Estimates for ideal, clean interfaces

## Na(110) on GeO2(101) (rutile structure)
ML-estimated r2SCAN+rVV10 results
remark: this method failed a lab check: a work of adhesion's change between two substrates
work of interfacial separation per unit area: 2.7 J m⁻²

## P-3m1 CaZn2P2(0001) on I4/mcm AgAuF4(112)
ML-estimated r2SCAN+rVV10 results
interface separation energy: 0.8 J m⁻²

## tetragonal InBi(001) on a perovskite Ti3AlN(111) substrate
ML-estimated r2SCAN+rVV10 results
interface separation energy: 1.7 J m⁻²

## Fm-3m PtSn2(110) on R-3m RbSmS2(10-14)
ML-estimated r2SCAN+rVV10 results
remark: this method failed a lab check: work of separation
interface separation energy: 0.6 J m⁻²